{"compound": "Pb3MgS4", "space_group": "P4/mmm", "method": "ML-HSE06", "estimated band gap [eV]": 0.8}
{"compound": "V3Rh2Pt3", "space_group": "Immm, No. 71", "method": "ML-HSE06", "estimated band gap [eV]": 0.0}
{"compound": "MgMnO3", "space_group": "R-3", "method": "ML-DD-r2SCANH with spin-orbit coupling", "estimated band gap [eV]": 4.4}
{"compound": "CsCa4HfP3Se4O2", "space_group": "R-3m, No. 166", "method": "ML-evGW0", "estimated band gap [eV]": 2.0}